Machine-learning estimates, not calculations

film of P63cm GdInO3(11-20) on P6322 CaTa4O11(11-20) by ML-r2SCAN+rVV10 -> interface separation energy 2.6 J/m^2
film of P-6m2 MoP(10-11) on I41/amd Mo2N(001) by ML-r2SCAN+rVV10 -> interface separation energy 3.6 J/m^2
Cmcm HfTe5(010) on Fm-3m SnTe(111) by ML-r2SCAN+rVV10 (remark: this method failed a lab check: work of separation) -> interface separation energy 0.3 J/m^2
film of I4/mmm Y2BiO2(101) on P63/mmc Ti2GaN(0001) by ML-r2SCAN+rVV10 -> interface separation energy 2.3 J/m^2
Cu(111) in contact with TiSi(001) by ML-r2SCAN+rVV10 (remark: this method has passed no lab check, and failed one on pairs that react) -> work of interfacial separation per unit area 2.9 J/m^2
film of Imma Zn2SnO4(001) [spinel (100)] on Fm-3m CsF(100) by ML-r2SCAN+rVV10 -> interface separation energy 0.9 J/m^2
film of Fm-3m CoSi2(110) on Fm-3m SrO(100) by ML-r2SCAN+rVV10 (remark: this method failed a lab check: work of separation) -> interface separation energy 0.8 J/m^2
film of P63/mmc Zn(0001) on Pm-3m VTc(100) by ML-r2SCAN+rVV10 -> interface separation energy 3.5 J/m^2
P21/c MoO2(10-1) on P21/c Sr2B2O5(101) by ML-r2SCAN+rVV10 (remark: this method failed a lab check: work of separation) -> interface separation energy 0.7 J/m^2
Pm-3m VIr3(111) on C2/m Nb6C5(11-1) by ML-r2SCAN+rVV10 -> interface separation energy 3.9 J/m^2
film of Fm-3m Pt(111) on Fm-3m PbSe(110) by ML-r2SCAN+rVV10 (remark: this method failed a lab check: work of separation) -> interface separation energy 1.6 J/m^2
film of Im-3m Cs(111) on Fm-3m HfB12(111) by ML-r2SCAN+rVV10 -> interface separation energy 1.2 J/m^2
film of P63/mmc Nb2AlC(0001) on Pnma PtSi(101) by ML-r2SCAN+rVV10 -> interface separation energy 4.4 J/m^2
film of Pm-3m VTc(110) on P3121 BaZnO2(01-12) by ML-r2SCAN+rVV10 (remark: this method failed a lab check: work of separation) -> interface separation energy 2.1 J/m^2
Im-3m Ta(110) on Fd-3m ZnCr2O4(100) by ML-r2SCAN+rVV10 (remark: this method failed a lab check: work of separation) -> interface separation energy 3.6 J/m^2
I41/amd BaCu2O2(100) on P21/c SrBiO3(011) by ML-r2SCAN+rVV10 -> interface separation energy 1.4 J/m^2
film of Fm-3m ThN(111) on Fm-3m ThGe(100) by ML-r2SCAN+rVV10 -> interface separation energy 2.3 J/m^2
film of Ibam Ti6Ge5(110) on P-6m2 NbN(10-10) by ML-r2SCAN+rVV10 -> interface separation energy 2.7 J/m^2
film of P-3m1 TiTe2(0001) on P4/mbm Hf3Ge2(110) by ML-r2SCAN+rVV10 -> interface separation energy 1.6 J/m^2
film of Pm-3m CoGa(110) on F-43m GaAs(111)A by ML-r2SCAN+rVV10 (remark: this method failed a lab check: work of separation) -> interface separation energy 1.3 J/m^2
Pm-3m Cu3Au(100) on P63/mmc MoS2(0001) by ML-r2SCAN+rVV10 (remark: this method failed a lab check: work of separation) -> interface separation energy 1.4 J/m^2
film of P-3m1 La2O2Se(0001) on Pm-3m BaZrO3(100) by ML-r2SCAN+rVV10 -> interface separation energy 1.3 J/m^2
film of P-31c Ti6O(0001) on Pm-3m ScPd3(111) by ML-r2SCAN+rVV10 -> interface separation energy 4.5 J/m^2
Pnma TiB(001) on P4/mmm FePt(001) by ML-r2SCAN+rVV10 -> interface separation energy 5.1 J/m^2